Q: What does ML-r2SCAN meta-GGA give for InI3 (Fd-3m, No. 227)?
A: The static permittivity is 8.9.

Q: What does ML-r2SCAN meta-GGA give for Nd3WO6(BO3) (P63, No. 173)?
A: The static permittivity is 15.1.

Q: What does ML-r2SCAN meta-GGA give for Ba6Al4ZnSn2O17 (P-3, No. 147)?
A: The static permittivity is 14.6.

Q: What does ML-r²SCAN+rVV10 and HSE06 give for Sn2Mn(OH)4Br2 (P4mm, No. 99)?
A: The static permittivity is 12.2.

Q: What does ML-r²SCANh give for Cd2TeSe (Pna21)?
A: The static permittivity is 9.7.

Task: estimate the ML-r2SCAN meta-GGA result for InZrSbO6 (P42nm, No. 102).
Answer: static permittivity 15.2

Q: What does ML-r2SCAN meta-GGA give for KAl5GeTe2O16 (P-1, No. 2)?
A: The static permittivity is 8.5.

Task: estimate the ML-r2SCAN meta-GGA result for Al4In15Cu3Te6S24 (C2).
Answer: static permittivity 10.3

Q: What does ML-r2SCAN meta-GGA give for HgThV2O8 (I-4m2, No. 119)?
A: The static permittivity is 18.1.

Q: What does ML-r²SCAN and HSE06 give for Ba5Sr15Nb8O40 (P1)?
A: The static permittivity is 23.8.

Q: What does ML-r2SCAN meta-GGA give for Nb3AsP6O24 (R3, No. 146)?
A: The static permittivity is 16.4.

Task: estimate the ML-r²SCAN+D4 result for C18H12MnN2O4 (P-1, No. 2).
Answer: static permittivity 4.59